These calculated values have been blurred a little, so none is exact

silicon, As_Si with a neighbouring V_Si with charge -1, unpaired electrons: 2 | approximate HSE06 (remark: If the spin changes on the way, to 0 unpaired electrons, the barrier in r2SCAN could be as low as 1.15 eV; If the spin changes on the way, to 0 unpaired electrons, the barrier in HSE06 could be as low as 1.19 eV) | migration barrier (in all three dimensions): 1.38 eV
4H-SiC (space group P63mc), nearest-neighbour configuration of the F interstitial and B at a site normally held by C | approximate HSE06 | stabilization energy of the pair in B_C(-1) + F_i(-1) → B_C–F_i(-2): -0.58 eV
diamond, Mg substituting for C and the Sn-on-C substitution on neighbouring sites | approximate HSE06 | charge-conserving binding energy for Mg_C(0) + Sn_C(0) → Mg_C–Sn_C(0): 5.23 eV
α-quartz SiO2, sulfur on the oxygen site paired with a missing oxygen atom | approximate HSE06 | transition level for 0/-1 relative to the VBM: 7.83 eV
wurtzite GaN, complex of Mn substituting for Ga and a Li atom at an interstitial site | approximate HSE06 | binding energy of the pair in charge state 0: 0.42 eV
InGaZnO4 (space group P2/m), 1NN complex of a single Ga atom replacing Zn with substitutional Al on the Zn site, an ordered alloy | approximate HSE06 | binding energy (positive if they attract) (Al_Zn(+1) + Ga_Zn(+1) → Al_Zn–Ga_Zn(+2)): -0.43 eV
Hf0.5Zr0.5O2 in hafnia's polar orthorhombic form, with Hf and Zr in alternate (001) planes, N on the O sublattice as a nearest neighbour of the Mg-on-Hf substitution | approximate HSE06 | binding energy (positive if they attract) (Fermi level at mid-gap): -0.4 eV